# Estimates from a network trained on simulations for real and hypothetical materials (not calculations)

With ML-r2SCAN, we obtain for Ga1 Lu1 O3(10-14) (space group No. 167) an ionization energy of 6.60 eV.
With ML-r2SCAN, we obtain for C1 O4 Sn2 (space group No. 19) a static k value of 15.1.
Calculations on amorphous H29C31In25O15 at 2.376 g/cm³ with ML-r2SCAN+rVV10 (remark: a learned potential made the glass) yield a modulus of elasticity of 130 GPa.
With ML-r2SCAN, we obtain for RaGe2O3 (space group Pnma) an electronic contribution to the dielectric constant from r2SCAN of 4.49.
With ML-r2SCAN, we obtain for CaMnIrGe2 (space group I-4m2) a modulus of elasticity in shear of 58 GPa.
With ML-HSE06, we obtain for Cl4 Mg1 Rb2(-111) (space group No. 1) (from the bulk band edges) an ionization energy of 7.58 eV.
Calculations on Ag1 Hf2 S6 Sc1 (space group No. 162) with ML-r2SCAN and r2SCAN+rVV10 yield a static k value of 22.6.
Calculations on SrZr0.5Hf0.5O3/BaHf0.5Sn0.5O3 on Ba0.5Pb0.5ZrO3(001) with an ML model of a dielectric-dependent hybrid + SOC (remark: this method failed a lab check) yield an Ev(SrZr0.5Hf0.5O3) - Ev(BaHf0.5Sn0.5O3) of 0.02 eV.